Estimates for ideal, clean interfaces

According to ML-predicted r²SCAN+rVV10, V(100) grown on YAg(110) has a separation work of 2.78 J/m². According to ML-predicted r²SCAN+rVV10, I4/mmm In(110) on Fd-3m PrMg2(111) has a separation work of 2.04 J/m². According to ML-predicted r²SCAN+rVV10, Tm(0001) grown on cubic GeTe(100) (remark: this method failed a lab check: work of separation) has a separation work of 2.51 J/m². At the ML-predicted r²SCAN+rVV10 level, Os(101̄1) grown on Ta₂AlC(0001) shows a separation work of 6.92 J/m². According to ML-predicted r²SCAN+rVV10, CuAl(001) grown on Pt₂Si(100) has a separation work of 3.09 J/m². At the ML-predicted r²SCAN+rVV10 level, Zr₂InN(0001) grown on Ti₄O₅(101) shows a separation work of 3.15 J/m². According to ML-predicted r²SCAN+rVV10, C2/m CuNbO3(110) on F-43m YNiBi(110) has a separation work of 1.46 J/m². According to ML-predicted r²SCAN+rVV10, Ga(001) grown on La₂Zr₂O₇(110) (remark: this method failed a lab check: work of separation) has a separation work of 0.67 J/m². At the ML-predicted r²SCAN+rVV10 level, R-3m PtCoO2(0001) on Fm-3m ZrB12(110) shows a separation work of 5.82 J/m². According to ML-predicted r²SCAN+rVV10, CrB(010) grown on CuAl(112̄) has a separation work of 3.93 J/m². According to ML-predicted r²SCAN+rVV10, Lu₂Ti₂O₇(100) grown on BeS(100) has a separation work of 1.5 J/m². At the ML-predicted r²SCAN+rVV10 level, Im-3m Fe(110) on Im-3m W(111) shows a separation work of 4.85 J/m². According to ML-predicted r²SCAN+rVV10, V₂AlC(0001) grown on ZrH₂(112) has a separation work of 3.01 J/m². At the ML-predicted r²SCAN+rVV10 level, CdCl₂(0001) grown on NaCl(110) shows a separation work of 0.17 J/m². At the ML-predicted r²SCAN+rVV10 level, P6/mmm ZrB2(11-20) on P-4m2 Si3Ge(110) [diamond structure (100)] (remark: this method failed a lab check: work of separation) shows a separation work of 3.11 J/m². At the ML-predicted r²SCAN+rVV10 level, NiSi(011) grown on hexagonal NbN(101̄0) shows a separation work of 2.04 J/m². At the ML-predicted r²SCAN+rVV10 level, PdGe(111) grown on CoAl(100) shows a separation work of 4.78 J/m². According to ML-predicted r²SCAN+rVV10, SiO₂(110) [I4̄2d] grown on CdP₂(010) has a separation work of 1.68 J/m². According to ML-predicted r²SCAN+rVV10, Y₂C₃(110) grown on Fe(110) has a separation work of 2.34 J/m². According to ML-predicted r²SCAN+rVV10, ZrSi₂(001) grown on Fe₄N(100) has a separation work of 3.92 J/m². At the ML-predicted r²SCAN+rVV10 level, Fm-3m Co2FeAl(111) on Pm-3m Ni3Si(110) shows a separation work of 5.21 J/m². At the ML-predicted r²SCAN+rVV10 level, Hf(0001) grown on GaAs(110) (remark: this method failed a lab check: work of separation) shows a separation work of 2.74 J/m². According to ML-predicted r²SCAN+rVV10, HfRu(110) grown on Cu₃Au(111) has a separation work of 3.78 J/m². At the ML-predicted r²SCAN+rVV10 level, MgAu(110) grown on K₂SnCl₆(110) (remark: this method failed a lab check: work of separation) shows a separation work of 0.91 J/m².